formula; space group; theory; mean electron mass [m_e]
LiThTiI7Cl; C2/m; ML-r2SCAN+rVV10; 6.6